formula & theory & remark & result \\
\hline
Ba$_{0.5}$Sr$_{0.5}$TiO$_{3}$/BaZr$_{0.75}$Hf$_{0.25}$O$_{3}$ heterojunction grown on KNbO$_{3}$(001) & an ML model of a dielectric-dependent hybrid with spin–orbit coupling & this method failed a lab check & valence band offset ΔE$_{v}$ (positive if lower in BaZr$_{0.75}$Hf$_{0.25}$O$_{3}$) 0.66 eV \\
BaTiO3/LaAl0.5Sc0.5O3 on SrHfO3(001) & an ML model of a dielectric-dependent hybrid with spin–orbit coupling & this method failed a lab check & valence band offset ΔE$_{v}$ (positive if lower in LaAl$_{0.5}$Sc$_{0.5}$O$_{3}$) 0.38 eV \\